Estimates, from a fitted model

# ML-estimated Young's modulus [GPa]; ML-estimated thermal conductivity [W/(m K)]; ML-estimated formation energy [eV atom⁻¹]; ML-estimated bulk modulus B [GPa]
CrCoMn: 221 15 -0.07 150
Co2MoSi4: 258 27 -0.40 190
Gd2Ge2Cd: 115 10 -0.76 77
Zr3SiC2: 298 28 -1.01 170
Fe1.09Ge2.91N0.86: 171 10 -0.07 130
Ti2CdO5: 175 3.6 -2.81 160
Cu2Ga0.01Ge0.99Te3: 55 2.5 -0.15 50
K2ZnGe2O6: 71 2.5 -2.02 54